Machine-learning estimates, not calculations

* m-HfO2, single Nb atom replacing Hf and Cu at an interstitial site side by side: ML-predicted HSE06 (remark: shallow levels aren't counted) +1/0 ionization level above the VBM 4.09 eV
* 4H-SiC (P63mc), Lu atom occupying a Si site next to Ti replacing a Si atom: ML-predicted HSE06 (remark: shallow levels aren't counted) transition level above valence band (0/-1) 0.77 eV
* alpha-Al2O3 (R-3c), As on O's site next to C on O's site: ML-estimated HSE06 (remark: shallow levels aren't counted) +8/+7 charge-state transition energy above the VBM 0.07 eV
* HfZrO4 (Pc), first-neighbour pair formed by substitutional Y on the Hf site and Li substituting for Zr, an ordered alloy: ML-HSE06 (remark: shallow levels aren't counted) transition level above valence band (-2/-4) 1.95 eV